{"compound": "BiSbSe₂Te", "space_group": "No. 5", "method": "ML-r²SCAN shifted to the HSE06 gap", "η_max of an ideal 0.5 μm thick solar cell (direct transitions only) [%]": 18}
{"compound": "BaCrMg₃O₁₂P₂", "space_group": "No. 147", "method": "ML-r²SCAN+rVV10 shifted to the HSE06 gap", "η_max of an ideal 0.5 μm thick solar cell (direct transitions only) [%]": 0}
{"compound": "F₉K₃PbZn₂", "space_group": "No. 139", "method": "ML-r²SCAN shifted to the HSE06 gap + spin-orbit coupling", "η_max of an ideal 0.5 μm thick solar cell (direct transitions only) [%]": 0}
{"compound": "LaHI2", "space_group": "R3m", "method": "ML-r²SCAN+rVV10 shifted to the HSE06 gap", "η_max of an ideal 0.5 μm thick solar cell (direct transitions only) [%]": 0}
{"compound": "Rb3LiAg2P2", "space_group": "Pm", "method": "ML-r²SCAN+rVV10 shifted to the HSE06 gap", "η_max of an ideal 0.5 μm thick solar cell (direct transitions only) [%]": 20}
{"compound": "CaYMo2Te8", "space_group": "P-1", "method": "ML-r²SCAN+U shifted to the HSE06 gap", "η_max of an ideal 0.5 μm thick solar cell (direct transitions only) [%]": 17}
{"compound": "FInMg₂O₃", "space_group": "No. 129", "method": "ML-r²SCAN shifted to the HSE06 gap", "η_max of an ideal 0.5 μm thick solar cell (direct transitions only) [%]": 0}
{"compound": "Cs2PaF7", "space_group": "C2/c", "method": "ML-r²SCAN shifted to the HSE06 gap + spin-orbit coupling", "η_max of an ideal 0.5 μm thick solar cell (direct transitions only) [%]": 0}